# Predictions of a model fitted to DFT (not simulated directly)

| compound | space group | case | method | remark | result |
|---|---|---|---|---|---|
| monoclinic Y1 Zn2 | Cc | - | ML-r²SCAN | probably metallic, and in good metals electrons carry most of the heat | κ_L,min 0.757 W/(m·K) |
| Ba2CaGa | P4/mmm | - | ML-r²SCAN | - | stiffness matrix element C33 28 GPa |
| orthorhombic Br3 F1 Pd1 Rb2 | Amm2 | - | ML-r2SCAN+rVV10 | - | m_e* along c 1.25 m₀ |
| monoclinic Ag2 Cd1 S3 Se1 Si1(110) surface | Cm | from the bulk band edges | ML-HSE | - | EA 4.15 eV |
| trigonal O6 Rh1 Ru1 V1 | P-31c | - | ML-r²SCAN | - | magnetisation μ_0M 0.140 T |
| cubic Cd3 Ge3 Mn4 O12 S1 | P-43n | - | ML-r2SCAN+U | - | Young's modulus 64 GPa |
| lithium(110) deposited on Bi2GeO5(100) | - | - | ML-r2SCAN+rVV10 with HSE06 band edges | this method failed a lab check | p-SBH 2.94 eV |
| monoclinic Be3 La12 S2 Se1 Te6 | P2/m | - | ML-r2SCAN+rVV10 | - | density of states at the Fermi energy 0.522 per eV per atom |